{"compound": "HfMg4V6Zn2Pt7", "space_group": "P63/mmc", "method": "ML-r2SCAN", "ΔHf [eV per atom]": -0.64}